# Machine-learning estimates for materials that may not exist

an ML model of a dielectric-dependent hybrid+SOC gives an AgTa$_{0.75}$Nb$_{0.25}$O$_3$/LaAl$_{0.25}$In$_{0.75}$O$_3$ heterostructure grown on KTa$_{0.75}$Sb$_{0.25}$O$_3$(001) (remark: this method failed a lab check) a band offset VBM(AgTa$_{0.75}$Nb$_{0.25}$O$_3$) − VBM(LaAl$_{0.25}$In$_{0.75}$O$_3$) of 0.5 eV. an ML model of a dielectric-dependent hybrid+SOC predicts that La0.5Y0.5Al0.75Sc0.25O3/CaZr0.5Ti0.5O3 on SrTiO3(001) (remark: this method failed a lab check) has a band offset VBM(La$_{0.5}$Y$_{0.5}$Al$_{0.75}$Sc$_{0.25}$O$_3$) − VBM(CaZr$_{0.5}$Ti$_{0.5}$O$_3$) of 0.1 eV. an ML model of a dielectric-dependent hybrid+SOC predicts that a potassium niobate/PbZr$_{0.25}$Ti$_{0.75}$O$_3$ heterostructure grown on GdScO$_3$(001) (remark: this method failed a lab check) has a band offset VBM(KNbO$_3$) − VBM(PbZr$_{0.25}$Ti$_{0.75}$O$_3$) of -0.9 eV. an ML model of a dielectric-dependent hybrid+SOC predicts that a β-AlGaO$_3$/β-Al$_{0.5}$In$_{0.5}$GaO$_3$ heterostructure grown on β-Ga$_2$O$_3$(−201) (remark: this method failed a lab check) has a band offset VBM(β-AlGaO$_3$) − VBM(β-Al$_{0.5}$In$_{0.5}$GaO$_3$) of -0.6 eV. an ML model of a dielectric-dependent hybrid+SOC gives β-AlGaO3/β-Al1.5In0.5O3 on β-Al0.25Ga1.75O3(001) (remark: this method failed a lab check) a band offset VBM(β-AlGaO$_3$) − VBM(β-Al$_{1.5}$In$_{0.5}$O$_3$) of 0.1 eV. an ML model of a dielectric-dependent hybrid+SOC gives LaSc0.5Y0.5O3/Ba0.5Ca0.5Zr0.25Hf0.75O3 on LaAl0.25Sc0.75O3(001) (remark: this method failed a lab check) a band offset VBM(LaSc$_{0.5}$Y$_{0.5}$O$_3$) − VBM(Ba$_{0.5}$Ca$_{0.5}$Zr$_{0.25}$Hf$_{0.75}$O$_3$) of 0.6 eV. an ML model of a dielectric-dependent hybrid+SOC predicts that an YGa$_{0.75}$Lu$_{0.25}$O$_3$/lead titanate heterostructure grown on KNbO$_3$(001) (remark: this method failed a lab check) has a band offset VBM(YGa$_{0.75}$Lu$_{0.25}$O$_3$) − VBM(PbTiO$_3$) of -1.1 eV. an ML model of a dielectric-dependent hybrid+SOC gives a sodium tantalate/lanthanum scandate heterostructure grown on CaSnO$_3$(001) (remark: this method failed a lab check) a band offset VBM(NaTaO$_3$) − VBM(LaScO$_3$) of -0.2 eV.